{"compound": "BaScBO4", "space_group": "Cm, no. 8", "method": "ML-hybrid DFT (HSE06)", "high-frequency relative permittivity": 3.3}
{"compound": "Cu(NO3)2", "space_group": "R-3", "method": "ML-HSE06, on the structure from r²SCAN+U", "high-frequency relative permittivity": 2.8}
{"compound": "Sr2NbInSe4O2", "space_group": "Pm, no. 6", "method": "ML-r²SCANh", "high-frequency relative permittivity": 6.2}
{"compound": "BeInSbTe", "space_group": "Pmn21, no. 31", "method": "ML-r²SCANh", "high-frequency relative permittivity": 9}
{"compound": "Ra3Al2F12", "space_group": "Pnnm, no. 58", "method": "ML-hybrid DFT (HSE06)", "high-frequency relative permittivity": 2.3}
{"compound": "K3Nb3Si2O13", "space_group": "P-62c, no. 190", "method": "ML-hybrid DFT (HSE06)", "high-frequency relative permittivity": 3.8}
{"compound": "In14Ti12O45", "space_group": "P-3, no. 147", "method": "ML-r²SCANh", "high-frequency relative permittivity": 5.0}
{"compound": "VSn2As3O14", "space_group": "Pa-3, no. 205", "method": "ML-DFT (r2SCAN)", "ε_elec from r2SCAN": 3.4}